compound & symmetry & case & method & remark & result \\
\hline
Ba2MgBiSb & Cmc2_1, no. 36 & vacant Sb site, under the most favorable growth conditions for the defect & ML-r²SCAN+rVV10 with HSE06 band edges & further charges may be stable & formation energy (EF = Eg/2) 1.19 eV \\
(11-1)-oriented Ni9Te4 surface & P2_1/c, no. 14 & - & ML-DFT-r2SCAN & - & E_surf 0.60 J/m2 \\
Pt3Pb on a β-Ga2O3 (010) substrate & - & - & ML-DFT-r2SCAN & - & interface energy 1.42 J/m2 \\
Sc4Cr5AgTe6S8 & C2/c & Te migration by the vacancy mechanism, charge: -2, path: the easiest & ML-HSE06 on a learned potential's paths & - & Em 1.20 eV \\